Estimates for ideal, clean interfaces

compound & method & remark & ideal work of separation [J/m^2] \\
\hline
Im$\bar{3}$m Na(111) with a P6$_3$/mmc Ta$_2$GaC(0001) overlayer & surrogate r²SCAN+rVV10 & - & 1.7 \\
F$\bar{4}$3m Li$_2$AgSb(100) with a Fm$\bar{3}$m ZrN(100) overlayer & surrogate r²SCAN+rVV10 & this method failed a lab check: work of separation & 1.5 \\
I-42m Cu2HgGeS4(110) on Fm-3m ScN(100) & surrogate r²SCAN+rVV10 & - & 0.8 \\
I4/mcm Fe$_2$B(001) with a P2$_1$/m Ta$_2$Se$_3$(10$\bar{1}$) overlayer & surrogate r²SCAN+rVV10 & - & 1.7 \\
Pm$\bar{3}$m RuAl(110) with a P6$_3$/mmc Dy(0001) overlayer & surrogate r²SCAN+rVV10 & - & 3.8 \\
Fd$\bar{3}$m YNi$_2$(100) with a P6$_3$/mmc V$_2$AlC(0001) overlayer & surrogate r²SCAN+rVV10 & - & 4.1 \\
R3c BiAlO$_3$(11$\bar{2}$0) with a Cmc2$_1$ Ge$_2$ON$_2$(110) overlayer & surrogate r²SCAN+rVV10 & - & 2.1 \\
P6/mmm Li$_3$N(10$\bar{1}$0) with a R$\bar{3}$m GeSb$_2$Te$_4$(0001) overlayer & surrogate r²SCAN+rVV10 & - & 0.6 \\
P$\bar{4}$m2 CdZnTe$_2$(001) [zincblende (100)] with a R$\bar{3}$m AgScO$_2$(01$\bar{1}$2) overlayer & surrogate r²SCAN+rVV10 & - & 0.7 \\
P4$_1$2$_1$2 SiO$_2$(001) with a Fm$\bar{3}$m PaAs(100) overlayer & surrogate r²SCAN+rVV10 & this method failed a lab check: work of separation & 1.8 \\
Fd$\bar{3}$m LuRh$_2$(100) with a P6$_3$/mmc Os(0001) overlayer & surrogate r²SCAN+rVV10 & - & 4.3 \\
P6$_3$/mmc RhTe(10$\bar{1}$0) with a Pnma SrNbO$_3$(100) overlayer & surrogate r²SCAN+rVV10 & - & 1.4 \\